Output of a DFT surrogate for real and hypothetical materials

With an ML model of a dielectric-dependent hybrid with spin–orbit coupling, we obtain for Ca0.5Ba0.5TiO3/CaGeO3, pseudomorphic on KTaO3(001) (remark: this method failed a lab check) a hole barrier from the first layer into the second of 0.29 eV.